crystal & space group & case & method & remark & (+1/0) thermodynamic transition level above the valence band edge [eV] \\
\hline
Be₂GeSiAs₄ & I4̄, No. 82 & vacant Ge site & ML-HSE & further charges may be stable & 0.38 \\
ZnAl₂O₄ & Fd3̄m, No. 227 & interstitial Al & ML-r2SCAN with HSE06 band edges & further charges may be stable & 6.05 \\
Ag₂CdGeTe₂Se₂ & C2, No. 5 & Li interstitial & ML-HSE & further charges may be stable & 0.79 \\
Ga₄TiO₈ & C2/m, No. 12 & O-site Cl & ML-HSE & further charges may be stable & 3.54 \\
MgS & F4̄3m, No. 216 & Mg-site Al & ML-r2SCAN with HSE06 band edges & further charges may be stable & 4.26 \\
BaMg₃GeN₄ & P1̄, No. 2 & vacant Ba site & ML-HSE & further charges may be stable & 0.37 \\
BaSi₇P₁₀ & P1, No. 1 & P-site O & ML-r2SCAN with HSE06 band edges & further charges may be stable & 1.31 \\
Li₂PdO₂ & Immm, No. 71 & O-site Cl & ML-HSE & further charges may be stable & 2.05 \\
BaSrTi₂O₆ & P4/mmm, No. 123 & Ba-site Cd & ML-r2SCAN with HSE06 band edges & further charges may be stable & 0.49 \\
RbYS₂ & R3̄m, No. 166 & S-site Br & ML-HSE & further charges may be stable & 3.23 \\
BaCaGeO₄ & P2₁/m, No. 11 & O-site Cl & ML-HSE & further charges may be stable & 4.04 \\
WMoS₄ & P6₅22, No. 179 & interstitial Mo & ML-HSE & further charges may be stable & 1.10 \\
CsTl₂VSe₄ & I4̄2m, No. 121 & Tl-site Sn & ML-r2SCAN+rVV10 with HSE06 band edges & further charges may be stable & 1.28 \\
beta-ZnC₂O₄ & - & O-site F & ML-r2SCAN with HSE06 band edges & further charges may be stable & 3.27 \\
PtO₂ & P4₂/mnm, No. 136 & interstitial Pt & ML-r2SCAN with HSE06 band edges & further charges may be stable & 1.31 \\
Zn₂SiO₄ & Pnma, No. 62 & interstitial Si & ML-DD-RSH-CAM & further charges may be stable & 6.09 \\
GeUO₄ & Pbcm, No. 57 & O-site F & ML-HSE & further charges may be stable & 1.86 \\
Na3Zn2NbO6 & C2/m & Cl on O's site & ML-DD-RSH-CAM & further charges may be stable & 4.81 \\
LaSbS₃ & P2₁/m, No. 11 & vacant S site & ML-r2SCAN+rVV10 with HSE06 band edges & further charges may be stable & 0.86 \\
In₃GaN₄ & Cm, No. 8 & In-site Sn & ML-DD-RSH-CAM & further charges may be stable & 1.05 \\
Ca₆ZrO₈ & Fm3̄m, No. 225 & interstitial Zr & ML-r2SCAN with HSE06 band edges & further charges may be stable & 4.85 \\
Li₄GeO₄ & Cmcm, No. 63 & Ge-site Sb & ML-HSE & further charges may be stable & 3.90 \\
NaZnPO₄ & P2₁/c, No. 14 & Zn-site Mn & ML-HSE & further charges may be stable & 1.18 \\
Zn₄Se₃S & Pmn2₁, No. 31 & S-on-Zn antisite defect & ML-r2SCAN+rVV10 with HSE06 band edges & further charges may be stable & 0.42 \\
Sn₁₂TeW₃O₂₄ & P2₁, No. 4 & vacant O site & ML-DD-RSH-CAM & further charges may be stable & 1.72 \\
BeSnAsP & I212121 & Sb on Sn's site & ML-DD-RSH-CAM & further charges may be stable & 1.11 \\
SrY₆HfN₈ & Fm3̄m, No. 225 & vacant N site & ML-r²SCAN & further charges may be stable & 1.20 \\
ScNbO4 & Pnc2 & interstitial H & ML-HSE & further charges may be stable & 4.18 \\
Ga7AlAs8 & F-43m & B on Ga's site & ML-r2SCAN with HSE06 band edges & further charges may be stable & 0.01 \\
Cu₂TiSe₃ & C2/m, No. 12 & Se-site Br & ML-HSE & further charges may be stable & 0.66 \\
CdGeP₂ & I4̄2d, No. 122 & Ge-site Sb & ML-HSE & further charges may be stable & 1.50 \\
BaZr2F10 & C2/c & Th on Ba's site & ML-HSE & further charges may be stable & 7.34 \\